Approximate values: calculated results with some random noise added.

For the conduction-band edge of the film above that of the substrate of F-43m GaN(110) on Pnma CaTiO3(001), approximate r²SCAN+rVV10 with HSE06 band edges yields 0.55 eV.
The short answer is that the approximate DFT (r2SCAN) E_bind ((Mg_{Si}–F_{i})⁰ from Mg_{Si}¹⁻ + F_{i}¹⁺, isolated defects minus complex) for Mg on the Si site adjacent to an interstitial F atom in 4H-SiC is 2.24 eV.
The approximate r²SCAN+rVV10 with HSE06 band edges value of the conduction-band edge of the top layer above that of the bottom layer for Bi2Te2Se on ZrS3 is about -0.3 eV.
Note that the approximate DFT (r2SCAN) E_seg per defect for the Cl-doped Ir Σ13(320) boundary (dopant on the loose substitutional site) is -3.27 eV.
Note that the approximate HSE06 + SOC change in n-type Schottky barrier height for Al for Si in the film (site 4, with 6 Ti, 2 Ge and 2 Si as neighbours) at a contact of amorphous Ti0.62(Si,Ge)0.38 on Si0.5Ge0.5, sample 4 is about 0.05 eV.
In the approximate hybrid DFT (HSE06) description of the InAs/GaSb(001) heterojunction with an interfacial Cl interstitial (1.33×10¹⁴ per cm²), the change in the band discontinuities ΔEv and ΔEc (InAs minus GaSb) is about 0.16 eV.
Based on approximate DFT (r2SCAN), the migration energy barrier Em parallel to the (1 0 0) plane for migration of the F interstitial in monoclinic HfO2 (q = -1) is estimated at about 1.11 eV.
For nitrogen in ruthenium at 400 K, approximate DFT (r2SCAN) gives the grain-boundary segregation free energy ΔG_seg as -1.43 eV.
The approximate DFT (r2SCAN) prediction for the activation energy for diffusion (Ea) of the Re–vacancy pair moving on the Ni sublattice in Ni is 2.86 eV.
